A fitted model's guesses for possibly hypothetical materials:

crystal	symmetry	system	theory	remark	result
K3PtN4	P2/c	-	ML-HSE	-	estimated band gap 0.52 eV
crystalline Mo3YN4 on amorphous HfO2	-	-	ML-r²SCAN	a learned potential made the glass	unrelaxed work of separation 2.38 J/m²
ZnO3(110) surface	I222, no. 23	-	ML-r2SCAN+U	-	ionization potential 6.23 eV
CaMgB14Se7	P-6, no. 174	antisite B on the Se sublattice (B_Se), at the allowed chemical potentials that minimize its formation energy	ML-r2SCAN+rVV10 with HSE06 band edges	further charges may be stable	formation energy with Fermi level in mid gap 2.52 eV
junction between AgNbO3 and PbZrxTi1−xO3 (x = 0.25), (001) orientation, at the in-plane lattice constant of K0.5Ag0.5Ta0.75Sb0.25O3	-	-	an ML model of a dielectric-dependent hybrid + SOC	this method failed a lab check	hole barrier from the first layer into the second -0.21 eV
YScO3/BiInO3 on SrHf0.5Ge0.5O3(001)	-	-	an ML model of a dielectric-dependent hybrid + SOC	this method failed a lab check	electron barrier from the first layer into the second -2.26 eV
glassy AlSrZrOx (Al:Sr:Zr = 58:37:5)	-	-	ML-r²SCAN	a learned potential made the glass	static dielectric constant 10.5
Tl2CaSiS4(110) surface	I-42m, no. 121	-	ML-r²SCAN	-	ionization potential 4.88 eV
glassy Si-Ta-O-N (cation ratio Si:Ta = 69:31, N/(N+O) = 0.23)	-	-	ML-r²SCAN	a learned potential made the glass	formation energy -2.40 eV/atom
K2AgSb	Cmcm	Gd on Ag's site	ML-HSE	further charges may be stable; 4f levels left out	transition level above valence band (+1/0) 1.08 eV
amorphous As73Al27 oxynitride with 37% N	-	-	an ML model of a learned potential	-	density 3.90 g/cm³
Os4ZnAl6Si	P4mm, no. 99	-	ML-r²SCAN	-	energy of formation -0.52 eV per atom
SiMn8(210) surface	I4/mmm, no. 139	-	ML-r²SCAN	-	work function 3.99 eV
junction between InAs1−xPx (x = 0.5) and InxAl1−xAs (x = 0.3125), (001) orientation, at the in-plane lattice constant of In0.5625Al0.4375As0.3125P0.6875	-	-	ML-HSE06 + SOC	this method failed a lab check	electron barrier from the first layer into the second 0.76 eV
Er2Tc2B9W2C	P-3m1, no. 164	-	ML-r²SCAN	4f levels left out	estimated band gap 0.00 eV
Zr3Tc2O10	I41md, no. 109	-	ML-r2SCAN+U	-	estimated band gap 1.50 eV
C17H12Br2N4O2S	P-1, no. 2	-	ML-r2SCAN+rVV10	-	estimated band gap 2.47 eV
Cd2S2Se6	R-3	-	ML-r²SCAN	-	electronic permittivity by r2SCAN 7.97
SrAg2S2(0001) surface	P-3m1, no. 164	-	ML-r²SCAN	-	ionization potential 5.11 eV
W2In	I4/mcm, no. 140	-	ML-r²SCAN	-	energy of formation 0.26 eV per atom
glassy Ge–Te–Se (58 at.% Ge, 33 at.% Te and 9 at.% Se)	-	-	ML-r²SCAN	a learned potential made the glass	static dielectric constant 28.0
NaLaW2O8	I-4	(112) surface	ML-RPBE	-	adsorption energy of H by RPBE 1.07 eV
Co3Hf/a-ZrO2 interface	-	-	ML-r²SCAN	a learned potential made the glass	unrelaxed work of separation 3.13 J/m²
junction between β-Al0.75In0.5Ga0.75O3 and β-(AlxGa1−x)2O3 (x = 0.375), (010) orientation, at the in-plane lattice constant of β-Ga2O3	-	-	an ML model of a dielectric-dependent hybrid + SOC	this method failed a lab check	hole barrier from the first layer into the second 0.02 eV
P-1 HfZrO4(001) [baddeleyite (001)] on Pnma Sb2S3(100)	-	-	ML-r2SCAN+rVV10 with HSE06 band edges	-	valence offset (film less substrate) -2.22 eV
Mg3Sc6In2S15	P4/nbm, no. 125	-	ML-r2SCAN+rVV10	-	static permittivity 13.8
SrPt2Tl2	Pnma	-	ML-HSE	-	estimated band gap 0.00 eV
Al6P4O15	P-1	-	ML-r²SCAN	-	estimated band gap 4.01 eV
La3Al3Te3PtSe7O5	P1	at 300 K	ML-r²SCAN	-	isotopically pure lattice thermal conductivity 1.32 W/(m K)
Cs8K8LiHfSi2	Immm, no. 71	-	ML-r²SCAN	-	resistivity at 300 K 36.1 μΩ cm
Zn3Se2S	Cc, no. 9	Co replacing Zn (Co_Zn)	ML-HSE	further charges may be stable	transition level above valence band (+1/0) 0.01 eV
Ta2Se/AlSb(110) contact	-	-	ML-r2SCAN with HSE06 band edges	this method failed a lab check	electron barrier 1.06 eV